# ML estimates (not first-principles results)

ZnCo4S5 in I-4m2 by ML-r²SCAN (remark: without LO-TO splitting) -> highest zone-center phonon frequency 351 cm-1
CdSb₄Se₇ in C2/m, no. 12 by ML-r2SCAN+rVV10 (remark: without LO-TO splitting) -> highest zone-center phonon frequency 217 cm-1
Hf₂Ca₃O₇ in Pnma, no. 62 by ML-r²SCAN (remark: without LO-TO splitting) -> highest zone-center phonon frequency 792 cm-1
K2Li2ThTe4 in C2/m by ML-r2SCAN+rVV10 (remark: without LO-TO splitting) -> highest zone-center phonon frequency 332 cm-1
Sr₃Si₆O₁₂N₂ in P3̄, no. 147 by ML-r²SCAN (remark: without LO-TO splitting) -> highest zone-center phonon frequency 1129 cm-1
PbSi₁₇O₃₆ in I4̄, no. 82 by ML-r²SCAN (remark: without LO-TO splitting) -> highest zone-center phonon frequency 1253 cm-1
Pb₃HgSe₄ in P1̄, no. 2 by ML-HSEsol (remark: without LO-TO splitting) -> highest zone-center phonon frequency 175 cm-1
AlAgP₂Se₆ in C2, no. 5 by ML-r2SCAN+rVV10 (remark: without LO-TO splitting) -> highest zone-center phonon frequency 469 cm-1
Mo₂UO₉ in P1̄, no. 2 by ML-r²SCAN (remark: without LO-TO splitting) -> highest zone-center phonon frequency 1023 cm-1
BeBiO₂Cl in P2₁/m, no. 11 by ML-r2SCAN+D4 (remark: without LO-TO splitting) -> highest zone-center phonon frequency 888 cm-1
BiBeCa₂As in Cmc2₁, no. 36 by ML-r2SCAN+rVV10 (remark: without LO-TO splitting) -> highest zone-center phonon frequency 478 cm-1
C8H4B2S6 in P21/c by ML-r2SCAN+rVV10 (remark: without LO-TO splitting) -> highest zone-center phonon frequency 2957 cm-1
Tl2CdCl2F2 in I4/mmm by ML-r²SCAN (remark: without LO-TO splitting) -> highest zone-center phonon frequency 322 cm-1
ScCuS₂ in P3m1, no. 156 by ML-r2SCANh (remark: without LO-TO splitting) -> highest zone-center phonon frequency 376 cm-1
Cd₃Nb₄Sr₃P₈O₃₆ in I4mm, no. 107 by ML-r²SCAN (remark: without LO-TO splitting) -> highest zone-center phonon frequency 1211 cm-1
calcium selenide in P6₃mc, no. 186 by ML-r2SCAN+rVV10 (remark: without LO-TO splitting) -> highest zone-center phonon frequency 225 cm-1
GaInRb₆H₁₀ in I4/mcm, no. 140 by ML-r²SCAN (remark: without LO-TO splitting) -> highest zone-center phonon frequency 1618 cm-1
Ca₄Rb₄Br₃Cl₉ in Fm3̄, no. 202 by ML-r²SCAN (remark: without LO-TO splitting) -> highest zone-center phonon frequency 289 cm-1
IrGaBa₃ in Pm3̄m, no. 221 by ML-r2SCAN+rVV10 (remark: without LO-TO splitting) -> highest zone-center phonon frequency 144 cm-1
CdCsAsO₄ in P2₁/m, no. 11 by ML-r²SCAN (remark: without LO-TO splitting) -> highest zone-center phonon frequency 853 cm-1
Ag2CdSnSeS3 in Cm by ML-r2SCAN+rVV10 (remark: without LO-TO splitting) -> highest zone-center phonon frequency 340 cm-1
ZnSn2 in Fm-3m by ML-r²SCAN (remark: without LO-TO splitting) -> highest zone-center phonon frequency 134 cm-1
GeS₃Ca in P1, no. 1 by ML-r2SCAN+rVV10 (remark: without LO-TO splitting) -> highest zone-center phonon frequency 445 cm-1
Ta3Al42CrIr3 in I4/mmm by ML-r²SCAN (remark: without LO-TO splitting) -> highest zone-center phonon frequency 439 cm-1
LaAlO3 in Pnma by ML-r²SCAN (remark: without LO-TO splitting) -> highest zone-center phonon frequency 755 cm-1
Ca4SiP4 in P42/nmc by ML-r2SCANh (remark: without LO-TO splitting) -> highest zone-center phonon frequency 455 cm-1
lanthanum zinc pentaborate in P2₁/c, no. 14 by ML-r²SCAN (remark: without LO-TO splitting) -> highest zone-center phonon frequency 1375 cm-1
CaSe₃ in P1̄, no. 2 by ML-r2SCAN+rVV10 (remark: without LO-TO splitting) -> highest zone-center phonon frequency 262 cm-1
TaAlBa₂S₆ in R3̄m, no. 166 by ML-r2SCAN+rVV10 (remark: without LO-TO splitting) -> highest zone-center phonon frequency 452 cm-1
RhCa₂SbO₆ in P2₁/c, no. 14 by ML-r²SCAN (remark: without LO-TO splitting) -> highest zone-center phonon frequency 709 cm-1
Ca2InSbO6 in C2 by ML-r²SCAN (remark: without LO-TO splitting) -> highest zone-center phonon frequency 688 cm-1
VTiSr₂O₆ in I4/mmm, no. 139 by ML-r2SCAN+U (remark: without LO-TO splitting) -> highest zone-center phonon frequency 820 cm-1